Estimated by a model fitted to DFT

At the ML-HSE06 level, a nearest-neighbor pair of a C_i interstitial and a F atom occupying an O site in monoclinic HfO2 (P21/c) shows a charge-neutral pair binding energy of 2.47 eV.